Machine-learning estimates, not calculations

Formula & Functional & Remark & Ideal work of separation [J m-2] \\
\hline
PdAs$_2$(111) [Pa$\bar{3}$] grown on ZnTe(111)A [F$\bar{4}$3m] & estimated r²SCAN+rVV10 & this method failed a lab check: work of separation & 1.07 \\
YVO$_4$(110) [I4$_1$/amd] grown on SrAu$_2$O$_4$(100) [I4$_1$/a] & estimated r²SCAN+rVV10 & - & 1.96 \\
Ag(100) [Fm$\bar{3}$m] grown on KErS$_2$(0001) [R$\bar{3}$m] & estimated r²SCAN+rVV10 & this method failed a lab check: work of separation & 0.31 \\
P-3m1 Co2AlSi2(01-11) on Cmcm ScSi(010) & estimated r²SCAN+rVV10 & - & 2.32 \\
R-3m SrSn2As2(0001) on Cmcm TaB(001) & estimated r²SCAN+rVV10 & - & 1.88 \\
Cmme Pb2OClF(111) on P-3m1 SrMg2As2(0001) & estimated r²SCAN+rVV10 & - & 0.99 \\
TiAl$_3$(112) [I4/mmm] grown on SrTl(110) [Pm$\bar{3}$m] & estimated r²SCAN+rVV10 & - & 1.65 \\
PdGe(111) [Pnma] grown on Ge(111) [Fd$\bar{3}$m] & estimated r²SCAN+rVV10 & this method failed a lab check: work of separation & 1.98 \\
Si-terminated CoSi(111) (FeSi structure) covered by Pt$_3$Sn(111) & estimated r²SCAN+rVV10 & this method has passed no lab check, and failed one on pairs that react & 3.26 \\
P4/mmm NbIr(101) on P4/mmm MnPt(110) & estimated r²SCAN+rVV10 & - & 4.08 \\
Nb$_3$Pt(110) [Pm$\bar{3}$n] grown on SrAl$_4$O$_7$(001) [C2/c] & estimated r²SCAN+rVV10 & this method failed a lab check: work of separation & 2.17 \\
Co$_2$B(101) [I4/mcm] grown on YbPd(110) [Pm$\bar{3}$m] & estimated r²SCAN+rVV10 & - & 2.87 \\
CuCrO$_2$(01$\bar{1}$2) [R$\bar{3}$m] grown on InGaO$_3$(11$\bar{2}$0) [P6$_3$/mmc] & estimated r²SCAN+rVV10 & - & 1.25 \\
P6/mmm TiB2(10-12) on P41212 Ti5Si4(101) & estimated r²SCAN+rVV10 & - & 4.02 \\
Nb$_3$Sn(100) [Pm$\bar{3}$n] grown on NbSb$_2$(20$\bar{1}$) [C2/m] & estimated r²SCAN+rVV10 & - & 2.61 \\
Fd-3m CoCr2O4(100) on Fm-3m Li2S(110) & estimated r²SCAN+rVV10 & - & 1.68 \\